Estimates, from a fitted model

Columns: ML-estimated heat of formation [eV/atom]; ML-estimated melting temperature T_m [K]; ML-estimated volume per atom [Å³/atom]
AgNbO9S2 | -1.71, 940, 13.39
Co1.96Ni0.04AlSi | -0.55, 1700, 11.14
NaCaF3(H2O)2 | -2.22, 670, 10.03
GaPd3 [Pm-3m, #221] | -0.50, 1500, 14.44
KIBr2 | -1.09, 490, 37.2
Cl6GeRb2 | -1.66, 730, 27.2
CoPt2 | -0.09, 1800, 13.87
YSbO4 | -2.70, 2100, 12.62
Cu5Sc | -0.18, 1300, 13.52
AsAg3 [P63] | 0.02, 920, 17.72
Al3Tb | -0.46, 1600, 19.54
Cu0.94I0.06Cl | -0.70, 690, 20.8
NaCoSbO4 | -1.71, 1600, 12.22
Gd12Zn4FeW2O29 | -3.13, 2000, 13.30
Cr5O15Pd3 | -1.48, 1100, 12.57
BaBiI5 | -1.05, 790, 44.9
Pr0.2Nd0.8H0.92Fe2 | -0.25, 1300, 14.76
Ca7Ge8Y | -0.70, 1500, 24.4
AlCoFe4 | -0.17, 1500, 11.95
AsCoF7 | -2.24, 610, 12.90
In9LuNi3 | -0.29, 1100, 20.3
BiH3 | 0.28, 320, 16.32
Ti0.99Bi0.01O2 | -3.25, 2100, 10.70
NiCoSnO4Cl | -1.45, 1500, 13.52